Estimated by a model fitted to DFT

tetragonal TiAl (101) on a trigonal Sb2Te (0001) substrate by estimated r²SCAN+rVV10 -> interfacial work of separation 1.28 J/m2
Pnma ZrGe(110) on P42/nmc Zn3P2(100) by estimated r²SCAN+rVV10 (remark: this method failed a lab check: work of separation) -> interfacial work of separation 1.72 J/m2
trigonal Ta2N (11-2-1) on a hexagonal Mg (0001) substrate by estimated r²SCAN+rVV10 -> interfacial work of separation 2.5 J/m2
orthorhombic CaAg (111) on an orthorhombic TaB (111) substrate by estimated r²SCAN+rVV10 -> interfacial work of separation 2.29 J/m2
Fm-3m Cu(110) on Cmcm FeAl6(100) by estimated r²SCAN+rVV10 -> interfacial work of separation 3.41 J/m2
cubic Al (100) on a monoclinic Ca3WO6 (001) substrate by estimated r²SCAN+rVV10 (remark: this method failed a lab check: work of separation) -> interfacial work of separation 1.34 J/m2
tetragonal Mo3B2 (100) on a trigonal Ag2F (10-10) substrate by estimated r²SCAN+rVV10 -> interfacial work of separation 2.79 J/m2
W (110) (Im-3m) on a cubic LuMg (110) substrate by estimated r²SCAN+rVV10 -> interfacial work of separation 3.6 J/m2
monoclinic TaSb2 (10-1) on an orthorhombic Ca2SnO4 (010) substrate by estimated r²SCAN+rVV10 (remark: this method failed a lab check: work of separation) -> interfacial work of separation 0.86 J/m2
Pnma Ir2Si(010) on Fm-3m MgSe(100) by estimated r²SCAN+rVV10 (remark: this method failed a lab check: work of separation) -> interfacial work of separation 1.07 J/m2
orthorhombic PtGe2 (101) on a cubic InAs (110) substrate by estimated r²SCAN+rVV10 (remark: this method failed a lab check: work of separation) -> interfacial work of separation 1.24 J/m2
orthorhombic PtGe (011) on a rhombohedral PtCoO2 (0001) substrate by estimated r²SCAN+rVV10 -> interfacial work of separation 4.02 J/m2
monoclinic MoO2 (010) on a hexagonal Tm (0001) substrate by estimated r²SCAN+rVV10 -> interfacial work of separation 4.1 J/m2
orthorhombic TlF3 (101) on a cubic KI (110) substrate by estimated r²SCAN+rVV10 -> interfacial work of separation 0.54 J/m2
Pnma Pt2Ge3(100) on F-43m ZnTe(110) by estimated r²SCAN+rVV10 (remark: this method failed a lab check: work of separation) -> interfacial work of separation 1.24 J/m2
corundum-type Ga2O3 (0001) covered by Ir (111) by estimated r²SCAN+rVV10 (remark: this method failed a lab check: a work of adhesion's change between two substrates) -> interfacial work of separation 1.21 J/m2
P63/mmc Ti3AlC2(0001) on P6/mmm SrPd5(0001) by estimated r²SCAN+rVV10 -> interfacial work of separation 5.27 J/m2
orthorhombic YSi (010) on a cubic Si (110) substrate by estimated r²SCAN+rVV10 (remark: this method failed a lab check: work of separation) -> interfacial work of separation 2.19 J/m2
cubic V3Si (110) on a cubic SrTiO3 (110) substrate by estimated r²SCAN+rVV10 (remark: this method failed a lab check: work of separation) -> interfacial work of separation 2.58 J/m2
orthorhombic FeAs2 (001) on a cubic Rb2PtCl6 (111) substrate by estimated r²SCAN+rVV10 -> interfacial work of separation 0.72 J/m2
cubic Nb (110) on a rhombohedral IrF3 (10-11) substrate by estimated r²SCAN+rVV10 (remark: this method failed a lab check: work of separation) -> interfacial work of separation 4.5 J/m2
trigonal CaIr2P2 (10-10) on a cubic CsPbF3 (100) substrate by estimated r²SCAN+rVV10 -> interfacial work of separation 0.98 J/m2
P42/mnm Ti2N(111) on I41md NbP(001) by estimated r²SCAN+rVV10 -> interfacial work of separation 3.91 J/m2
cubic ThTe (110) on a cubic YP (100) substrate by estimated r²SCAN+rVV10 -> interfacial work of separation 1.13 J/m2